Estimates for ideal, clean interfaces

- hexagonal ScB2(11-20) on tetragonal WO3(001): ML-r2SCAN+rVV10 (remark: this method failed a lab check: work of separation) work of separation 2.39 J/m²
- cubic ScPd3(110) on cubic ScN(100): ML-r2SCAN+rVV10 (remark: this method failed a lab check: work of separation) work of separation 1.98 J/m²
- cubic Ta(100) on hexagonal Zn(0001): ML-r2SCAN+rVV10 work of separation 3.2 J/m²
- P63/mmc Tm(10-11) on Pm-3m PdCu3(110): ML-r2SCAN+rVV10 work of separation 3.74 J/m²
- I41/amd Mo2N(101) on Fd-3m C(110): ML-r2SCAN+rVV10 (remark: this method failed a lab check: work of separation) work of separation 5.85 J/m²
- P63/mmc Ho(10-10) on P63mc InN(10-10): ML-r2SCAN+rVV10 (remark: this method failed a lab check: work of separation) work of separation 3.33 J/m²
- rhombohedral BiI3(0001) on trigonal HfS2(0001): ML-r2SCAN+rVV10 work of separation 0.2 J/m²
- cubic Ni(110) on cubic Au(111): ML-r2SCAN+rVV10 work of separation 3.24 J/m²
- Cmmm Nb5B6(010) on P4/mbm YB4(001): ML-r2SCAN+rVV10 work of separation 5.24 J/m²
- tetragonal CdSiAs2(110) on cubic LuN(100): ML-r2SCAN+rVV10 work of separation 0.66 J/m²
- cubic Cr(110) on tetragonal Th2N2Te(103): ML-r2SCAN+rVV10 (remark: this method failed a lab check: work of separation) work of separation 1.95 J/m²
- cubic LuRh2(111) on cubic Rh(100): ML-r2SCAN+rVV10 work of separation 4.7 J/m²
- trigonal BaMg2As2(0001) on hexagonal WSe2(0001): ML-r2SCAN+rVV10 work of separation 0.43 J/m²
- hexagonal Ti2InN(10-10) on tetragonal SnO2(110): ML-r2SCAN+rVV10 (remark: this method failed a lab check: work of separation) work of separation 2.08 J/m²
- cubic TiRe(111) on hexagonal Ti2GaN(10-10): ML-r2SCAN+rVV10 work of separation 2.84 J/m²
- cubic TmTl(111) on trigonal AgScSe2(10-12): ML-r2SCAN+rVV10 (remark: this method failed a lab check: work of separation) work of separation 1.65 J/m²
- cubic SrHg(111) on monoclinic HfSe3(001): ML-r2SCAN+rVV10 (remark: this method failed a lab check: work of separation) work of separation 1.58 J/m²
- rhombohedral Al2O3(0001) on trigonal Mg3Sb2(0001): ML-r2SCAN+rVV10 work of separation 2.5 J/m²
- hexagonal Co(10-10) on TiSi2(010) [Cmcm]: ML-r2SCAN+rVV10 work of separation 4.6 J/m²
- trigonal SiTe2(0001) on cubic LaTe(100): ML-r2SCAN+rVV10 work of separation 1.52 J/m²
- Pt(001)/BN(110) (zinc blende structure) interface: ML-r2SCAN+rVV10 (remark: this method failed its lab check) work of separation 1.84 J/m²
- Imm2 Cu2GeTe3(101) on Fd-3m YIr2(100): ML-r2SCAN+rVV10 work of separation 2.79 J/m²
- tetragonal Ti5Te4(100) on cubic BaSnO3(110): ML-r2SCAN+rVV10 (remark: this method failed a lab check: work of separation) work of separation 0.85 J/m²
- orthorhombic Hf3AlN(010) on cubic Cu(100): ML-r2SCAN+rVV10 work of separation 3.98 J/m²